Q: What does ML-r²SCAN+rVV10 with HSE06 band edges give for a film of I4/mcm Ba₃SiO₅(112) on Pnma YScO₃(001)?
A: The valence offset (film less substrate) is 1.1 eV.

Q: What does ML-r²SCAN+rVV10 with HSE06 band edges give for a film of Fm3̄m Na₂S(110) on Pnma NaMgF₃(010), lattice match 2?
A: The valence offset (film less substrate) is 4.4 eV.

Q: What does ML-r²SCAN+rVV10 with HSE06 band edges give for a film of R3̄m BaGeF₆(011̄2) on Ibam Ba₂ZnBi₂(010)?
A: The valence offset (film less substrate) is -7.2 eV.

Q: What does ML-r²SCAN+rVV10 with HSE06 band edges give for I41/a SrAu2O4(100) on P-62m CaAgP(10-10)?
A: The valence offset (film less substrate) is -2.1 eV.

Q: What does ML-r²SCAN+rVV10 with HSE06 band edges give for P63/mmc InSe(0001) on P3121 Te(10-10)?
A: The valence offset (film less substrate) is -1.0 eV.

Task: estimate the ML-r²SCAN+rVV10 with HSE06 band edges result for a film of I4/mmm Th₂N₂Te(101) on R3̄m CuInO₂(011̄2).
Answer: valence offset (film less substrate) 1.1 eV

Q: What does ML-r²SCAN+rVV10 with HSE06 band edges give for a film of P2₁/m PbTi₃O₇(001) on F4̄3m AlP(110), lattice match 3?
A: The valence offset (film less substrate) is -1.4 eV.

Q: What does ML-r²SCAN+rVV10 with HSE06 band edges give for a film of P4₂/mnm TiO₂(100) on Fdd2 PdF₄(100)?
A: The valence offset (film less substrate) is 0.7 eV.

Q: What does ML-r²SCAN+rVV10 with HSE06 band edges give for a film of Fm3̄m BaO(100) on F4̄3m InAs(110)?
A: The valence offset (film less substrate) is -1.3 eV.

Q: What does ML-r²SCAN+rVV10 with HSE06 band edges give for a film of Fm3̄m NaCl(100) on P6₃mc ZnO(101̄0)?
A: The valence offset (film less substrate) is -1.5 eV.

Task: estimate the ML-r²SCAN+rVV10 with HSE06 band edges result for a film of P4₂/mnm SnO₂(110) on F4̄3m InP(110).
Answer: valence offset (film less substrate) -2.4 eV

Task: estimate the ML-r²SCAN+rVV10 with HSE06 band edges result for a film of P2₁2₁2₁ BaGeO₃(001) on Cmce LaOS(201).
Answer: valence offset (film less substrate) -3.1 eV

Q: What does ML-r²SCAN+rVV10 with HSE06 band edges give for a film of I4̄3m Li₃NbO₄(110) on P6₃mc BeO(0001)A?
A: The valence offset (film less substrate) is 0.3 eV.

Q: What does ML-r²SCAN+rVV10 with HSE06 band edges give for R-3m CdCl2(0001) on Fm-3m MgO(100)?
A: The valence offset (film less substrate) is -2.6 eV.

Task: estimate the ML-r²SCAN+rVV10 with HSE06 band edges result for a film of Cmcm BaCu₄S₃(010) on P3̄m1 CaMg₂As₂(0001).
Answer: valence offset (film less substrate) -0.3 eV

Q: What does ML-r²SCAN+rVV10 with HSE06 band edges give for a film of Cmcm Gd₃NbO₇(100) on Pnma SrH₂(011) (remark: 4f levels left out)?
A: The valence offset (film less substrate) is -1.4 eV.